Machine-learning estimates, not calculations

## PdCu3(110) [Pm-3m]/ScPt3(100) [Pm-3m]
surrogate r2SCAN+rVV10 results
separation work: 3.38 J/m^2

## Nb3Si2(110) [P4/mbm]/AlInAs2(100) [P-4m2] [zincblende (110)]
surrogate r2SCAN+rVV10 results
remark: this method failed a lab check: work of separation
separation work: 2.48 J/m^2

## MoC(10-10) [P-6m2]/HfSi(210) [Pnma]
surrogate r2SCAN+rVV10 results
separation work: 3.64 J/m^2

## VNi3(112) [I4/mmm]/SrMg2Bi2(10-11) [P-3m1]
surrogate r2SCAN+rVV10 results
remark: this method failed a lab check: work of separation
separation work: 1.88 J/m^2

## LuPd(111) [Pm-3m]/VNi3(001) [I4/mmm]
surrogate r2SCAN+rVV10 results
separation work: 3.45 J/m^2

## PaIr3(110) [Pm-3m]/TiN(100) [Fm-3m]
surrogate r2SCAN+rVV10 results
separation work: 3.22 J/m^2

## Ru7B3(10-10) [P63mc]/Cu3Al(100) [Pmmn]
surrogate r2SCAN+rVV10 results
separation work: 3.9 J/m^2

## Ti3AlN(100) [Pm-3m]/ThTe(100) [Pm-3m]
surrogate r2SCAN+rVV10 results
separation work: 2.65 J/m^2

## Al(111)/Sb2O3(100) (valentinite structure)
surrogate r2SCAN+rVV10 results
remark: this method failed a lab check: a work of adhesion's change between two substrates
ideal work of separation (W_sep): 0.27 J/m^2

## Ru7B3(0001) [P63mc]/LuIr2(100) [Fd-3m]
surrogate r2SCAN+rVV10 results
separation work: 4.12 J/m^2

## Mg(0001) on Mo-ended Mo3Si(110) (A15 structure)
surrogate r2SCAN+rVV10 results
remark: this method has passed no lab check, and failed one on pairs that react
ideal work of separation (W_sep): 2.62 J/m^2

## Zn2SnO4(100) [Imma] [spinel (110)]/SiB3(010) [Imma]
surrogate r2SCAN+rVV10 results
separation work: 3.15 J/m^2

## R-3 CaPtF6(01-12) on P4bm Ba2TiSi2O8(110)
surrogate r2SCAN+rVV10 results
separation work: 0.93 J/m^2

## NiSb2(010) [Pnnm]/SiC2N4(110) [Pn-3m]
surrogate r2SCAN+rVV10 results
remark: this method failed a lab check: work of separation
separation work: 0.66 J/m^2

## MgPd(111) [Pm-3m]/ZnF2(100) [P42/mnm]
surrogate r2SCAN+rVV10 results
remark: this method failed a lab check: work of separation
separation work: 1.26 J/m^2

## Ir(111) on N-ended Ta2N(11−21) (ε-Fe2N structure)
surrogate r2SCAN+rVV10 results
remark: this method has passed no lab check, and failed one on pairs that react
ideal work of separation (W_sep): 3.35 J/m^2